Estimates, from a fitted model

For each compound: ML-estimated bulk modulus [GPa]; ML-estimated formation enthalpy [eV/at.]
K₉Al₇As₁₀ | 29.5, -0.70
Ho₂CoO₄ | 155, -3.14
O₇Ru₂Tm₂ | 200, -2.52
Mg₂Bi₃H₈C₆BrO₆ | 24.7, -0.78
YCr2F4 | 74, -2.93
Sm₂Hf₂O₇ | 175, -3.84
CTe2 | 8.9, 0.83
NbSiO₄ | 185, -2.95
ScSi₃ | 102, -0.39
K₃Fe₃Si₂O₁₀ | 59, -2.32
Rh₇₁Si₂₉ | 236, -0.65
Sb₀.₃B₀.₇I₃ | 9.1, -0.14
SmZnO3 | 158, -2.76
Cd(GaH₄)₂ | 10.2, 0.10
ErH3 | 90, -0.62
Ga₄Lu₂O₉ | 181, -2.84
EuCoSn₃ (I4mm, no. 107) | 62, -0.45
CaLa2O4 | 100, -3.57
YbAs₄Au₆ | 92, -0.26
Cs₂Zn₆O₇ | 88, -1.74
TiTaFeO | 226, -1.36
La₀.₇Tm₀.₃O₀.₉₆ | 127, -3.14
silicon mononitride | 87, -1.19
Lu0.8V0.2O2 | 162, -3.41